Wherever a method is named below, the value is a machine-learned estimate of what it would give, not a calculation or measurement. Some random noise has been added.

ML-predicted HSE06 puts the total binding energy for the ZnSi3V cluster in Ge (Fd-3m) (remark: all defects neutral) at 1.0 eV.
Our ML-predicted HSE06 estimate of the binding energy (cost of moving the two defects far apart, all species neutral) for the P_B substitutional defect as a nearest neighbour of an empty B lattice site in cubic BN is 5.8 eV.
We consider a vacancy with one In and two As on neighbouring lattice sites in Si (remark: all defects neutral), for which the ML-predicted HSE06 overall binding energy is 5.2 eV.
We consider an overlayer of Bi(0001) on VC(001) (rock salt structure) with S at an areal density of 3.9 nm^-2 at the buried interface (remark: not checked against measurements), for which the ML-predicted r2SCAN relaxed separation work (lower of the values for leaving the impurity on the film or on the substrate) is 0.0 J/m2.
For In(101) on anti-anatase-type Mo2N(100) with an amount of B equivalent to 0.57 ML where the two meet (remark: this method has passed no lab check, and failed one on pairs that react), ML-predicted r2SCAN+rVV10 gives the relaxed separation work as 1.9 J/m2.
Checked the ML-predicted r2SCAN relaxed work of separation (cost per unit area of detaching the film, with the impurity on the more favourable face) for In(101) in contact with NbSi2(0001) (C40 structure) across an interface containing 1.3e15 N atoms per square centimetre (remark: not checked against measurements) and got 0.4 J/m2.
Our ML-predicted r2SCAN estimate of the segregation energy per atom (most stable interface position minus a position inside the semiconductor) for an extra W atom between lattice sites at the Si(001) face beneath a layer of Y5Ge3 (remark: an idealized interface) is -2.3 eV.
According to ML-predicted HSE06, the neutral binding energy (referenced to the two isolated neutral defects, positive if pairing is favoured) for one vanadium atom in an interstitial position taken up by a single O vacancy in LaAlO3 (R-3c) equals 2.1 eV.
Property: segregation energy (dopant energy at the best interface site minus that inside the semiconductor); system: substitutional C on the Si site at the interface between PdGa and Si(111) (remark: an idealized interface); ML-predicted r2SCAN value: 0.3 eV.
The short answer is that the ML-predicted r2SCAN solute segregation energy (energy with the dopant at its preferred interface site less that with it in the semiconductor) for an extra F atom between lattice sites located at the Si(110)/V boundary (remark: an idealized interface) is -1.26 eV.
With ML-predicted HSE06, the pair stabilization energy (energy saved by combining two neutral defects into a neutral complex) for an interstitial C atom and one S atom in place of a host Si atom in adjacent positions in the silicon lattice is about 2.0 eV.
The ML-predicted r2SCAN functional places the dopant segregation energy (best interface site relative to the semiconductor interior, negative if the interface is preferred) for TaSi2 on Ge(110) with a single Ru interstitial at the interface (remark: an idealized interface) at -3.3 eV.
Using ML-predicted r2SCAN, we find that the work of separation (relaxed, with the impurity staying on whichever surface gives the lower energy) for the Ir(111)/wurtzite-type GaN(10-10) boundary decorated with O at a dose of 5.1e14 cm^-2 (remark: not checked against measurements) is 0.90 J/m2.
Entry for the 1NN complex of the S_i defect with W at a site normally held by Cu in Cu2O: ML-predicted HSE06 pair binding strength (energy by which the neutral pair lies below its separate neutral constituents) = 2.8 eV.
Using ML-predicted r2SCAN, we find that the relaxed separation energy per unit area for Zn(0001) bonded to C-ended tungsten carbide-type WC(0001) with C at 1/3 monolayer coverage in between (remark: not checked against measurements) is about 1.3 J/m².
The ML-predicted r2SCAN functional places the work of separation for the Pb(111)/Si-ended caesium chloride-type RuSi(111) boundary decorated with an amount of Cl equivalent to 0.56 ML (remark: not checked against measurements) at about 0.1 J/m².
